# Machine-learning estimates (not calculations)

Calculations on C9H6CoN6O2 in #12 with ML-r2SCAN yield an ε∞ of 3.15.
Calculations on CrRh3O6 in #4 with ML-HSE06, on the structure from r2SCAN+U yield an ε∞ of 8.2.